Surrogate-model predictions

Compound; Symmetry; Case; Functional; Remark; Result
baddeleyite-type HfO2; -; Ag_Hf-Cu_i pair; surrogate HSE06; shallow levels aren't counted; position of the +2/+1 level above the VBM 0.62 eV
4H-SiC; P63mc; complex of a C_i interstitial and a Li atom at an interstitial site; ML-estimated HSE06; -; fixed-charge binding energy (q = -1) 2.7 eV